# Values estimated by a neural network

Calculations on melt-quenched amorphous Ba₀.₄₇Y₀.₃₂Ca₀.₂₁O₁.₁₆ with ML-r2SCAN with HSE06's shift (remark: a learned potential made the glass; this method failed a lab check) yield a predicted Tauc gap energy E_T of 4.15 eV.
With ML-r2SCAN with HSE06's shift, we obtain for melt-quenched amorphous La₀.₆₁Ba₀.₃₉O₁.₃₁ (remark: a learned potential made the glass; this method failed a lab check) a predicted Tauc gap energy E_T of 4.32 eV.
With ML-r2SCAN with HSE06's shift, we obtain for melt-quenched amorphous Si₀.₆₅P₀.₂Al₀.₀₉B₀.₀₆O₂.₀₂ (remark: a learned potential made the glass; this method failed a lab check) a predicted Tauc gap energy E_T of 7.66 eV.
With ML-r2SCAN with HSE06's shift, we obtain for melt-quenched amorphous Hf₀.₄₇Si₀.₃₂Al₀.₂₁O₁.₉ (remark: a learned potential made the glass; this method failed a lab check) a predicted Tauc gap energy E_T of 5.90 eV.
Calculations on melt-quenched amorphous Si₀.₅₅In₀.₄₅O₁.₇₈ with ML-r2SCAN with HSE06's shift (remark: a learned potential made the glass; this method failed a lab check) yield a predicted Tauc gap energy E_T of 3.73 eV.
With ML-r2SCAN with HSE06's shift, we obtain for melt-quenched amorphous Si₀.₆₂Sr₀.₂Al₀.₁₈O₁.₇₁ (remark: a learned potential made the glass; this method failed a lab check) a predicted Tauc gap energy E_T of 6.55 eV.
Calculations on melt-quenched amorphous Ge₀.₅Ga₀.₂₈S₀.₂₂ with ML-r2SCAN with HSE06's shift (remark: a learned potential made the glass; this method failed a lab check) yield a predicted Tauc gap energy E_T of 0.80 eV.
With ML-r2SCAN with HSE06's shift, we obtain for melt-quenched amorphous Ta₀.₉₄Y₀.₀₆O₂.₄₄ (remark: a learned potential made the glass; this method failed a lab check) a predicted Tauc gap energy E_T of 4.68 eV.
With ML-r2SCAN with HSE06's shift, we obtain for melt-quenched amorphous silicon lanthanum oxynitride (Si₀.₉₅La₀.₀₅O₀.₄₈₈N₀.₉₉₁) (remark: a learned potential made the glass; this method failed a lab check) a predicted Tauc gap energy E_T of 4.82 eV.
Calculations on melt-quenched amorphous Y₀.₅₇Si₀.₄₃O₁.₇₁ with ML-r2SCAN with HSE06's shift (remark: a learned potential made the glass; this method failed a lab check) yield a predicted Tauc gap energy E_T of 6.13 eV.
With ML-r2SCAN with HSE06's shift, we obtain for amorphous Ge25As19Se56 (remark: a learned potential made the glass; this method failed a lab check) a predicted Tauc gap energy E_T of 1.45 eV.
Calculations on melt-quenched amorphous Se₀.₅₈As₀.₂₈Ge₀.₁₄ with ML-r2SCAN with HSE06's shift (remark: a learned potential made the glass; this method failed a lab check) yield a predicted Tauc gap energy E_T of 1.62 eV.
Calculations on melt-quenched amorphous In₀.₈₇P₀.₁₃O₁.₆₃ with ML-r2SCAN with HSE06's shift (remark: a learned potential made the glass; this method failed a lab check) yield a predicted Tauc gap energy E_T of 2.45 eV.
Calculations on amorphous Zn71Y29 oxide with ML-r2SCAN with HSE06's shift (remark: a learned potential made the glass; this method failed a lab check) yield a predicted Tauc gap energy E_T of 2.98 eV.
With ML-r2SCAN with HSE06's shift, we obtain for melt-quenched amorphous Zr₀.₇₃Al₀.₁₃Y₀.₀₇Ge₀.₀₇O₁.₉ (remark: a learned potential made the glass; this method failed a lab check) a predicted Tauc gap energy E_T of 5.20 eV.
With ML-r2SCAN with HSE06's shift, we obtain for amorphous Ge37Si26Se17Te20 (remark: a learned potential made the glass; this method failed a lab check) a predicted Tauc gap energy E_T of 0.74 eV.
Calculations on amorphous Fe72Al22Zr6 oxynitride with 25% N with ML-r2SCAN with HSE06's shift (remark: a learned potential made the glass; this method failed a lab check) yield a predicted Tauc gap energy E_T of 3.43 eV.
With ML-r2SCAN with HSE06's shift, we obtain for amorphous Ni68Bi32 oxide (remark: a learned potential made the glass; this method failed a lab check) a predicted Tauc gap energy E_T of 3.20 eV.
With ML-r2SCAN with HSE06's shift, we obtain for amorphous Sn41Zn33W14B12 oxide (remark: a learned potential made the glass; this method failed a lab check) a predicted Tauc gap energy E_T of 3.39 eV.
With ML-r2SCAN with HSE06's shift, we obtain for melt-quenched amorphous Ge₀.₃₉Ti₀.₃₂Al₀.₂₉O₁.₈₆ (remark: a learned potential made the glass; this method failed a lab check) a predicted Tauc gap energy E_T of 4.46 eV.
With ML-r2SCAN with HSE06's shift, we obtain for melt-quenched amorphous hafnium lanthanum zirconium oxynitride (Hf₀.₆₈La₀.₂₁Zr₀.₁₁O₁.₁₉₇N₀.₄₆₅) (remark: a learned potential made the glass; this method failed a lab check) a predicted Tauc gap energy E_T of 3.62 eV.
With ML-r2SCAN with HSE06's shift, we obtain for melt-quenched amorphous Si$_{38.6}$Zr$_{2.5}$O$_{12.4}$N$_{46.5}$ (remark: a learned potential made the glass; this method failed a lab check) a predicted Tauc gap energy E_T of 3.75 eV.
With ML-r2SCAN with HSE06's shift, we obtain for melt-quenched amorphous Hf₀.₄₉Nb₀.₃₇Si₀.₁₄O₂.₁₉ (remark: a learned potential made the glass; this method failed a lab check) a predicted Tauc gap energy E_T of 4.42 eV.
With ML-r2SCAN with HSE06's shift, we obtain for melt-quenched amorphous Se₀.₈₃Ge₀.₁₅Te₀.₀₂ (remark: a learned potential made the glass; this method failed a lab check) a predicted Tauc gap energy E_T of 1.60 eV.
With ML-r2SCAN with HSE06's shift, we obtain for melt-quenched amorphous hafnium aluminum oxynitride (Hf₀.₅₉Al₀.₄₁O₀.₄₁₄N₀.₉₂₁) (remark: a learned potential made the glass; this method failed a lab check) a predicted Tauc gap energy E_T of 3.30 eV.
With ML-r2SCAN with HSE06's shift, we obtain for melt-quenched amorphous Zr₀.₅₆Ge₀.₃Hf₀.₁₄Ox (remark: a learned potential made the glass; this method failed a lab check) a predicted Tauc gap energy E_T of 5.19 eV.
Calculations on amorphous Hf71Sb29 oxide with ML-r2SCAN with HSE06's shift (remark: a learned potential made the glass; this method failed a lab check) yield a predicted Tauc gap energy E_T of 4.38 eV.
Calculations on amorphous Ge50S39Te11 with ML-r2SCAN with HSE06's shift (remark: a learned potential made the glass; this method failed a lab check) yield a predicted Tauc gap energy E_T of 0.71 eV.
Calculations on melt-quenched amorphous hafnium aluminum boron oxynitride (Hf₀.₈₅Al₀.₀₉B₀.₀₆O₀.₉₆₃N₀.₆₄₂) with ML-r2SCAN with HSE06's shift (remark: a learned potential made the glass; this method failed a lab check) yield a predicted Tauc gap energy E_T of 3.52 eV.
With ML-r2SCAN with HSE06's shift, we obtain for melt-quenched amorphous aluminum lanthanum boron oxynitride (Al₀.₇₁La₀.₂₄B₀.₀₅O₀.₆₇₃N₀.₅₅₁) (remark: a learned potential made the glass; this method failed a lab check) a predicted Tauc gap energy E_T of 4.14 eV.
Calculations on melt-quenched amorphous Si₀.₆₂K₀.₂₆B₀.₁₂O₁.₅₅ with ML-r2SCAN with HSE06's shift (remark: a learned potential made the glass; this method failed a lab check) yield a predicted Tauc gap energy E_T of 6.48 eV.
Calculations on melt-quenched amorphous Sn₀.₈₃Te₀.₁₂S₀.₀₅ with ML-r2SCAN with HSE06's shift (remark: a learned potential made the glass; this method failed a lab check) yield a predicted Tauc gap energy E_T of 0.27 eV.